At the ML-r2SCAN+rVV10 level, C10H12N2FeO6Tc2 in #2 shows an effective mass of electrons of 12.6 m₀.
At the ML-r2SCAN+rVV10 level, RbCdScBr6 in #62 shows an effective mass of electrons of 6.5 m₀.
According to ML-r2SCAN, Eu2GeO4(CO3) in #2 has an effective mass of electrons of 26.0 m₀.
According to ML-r2SCAN+rVV10, BaIrSeCl5 in #2 has an effective mass of electrons of 2.40 m₀.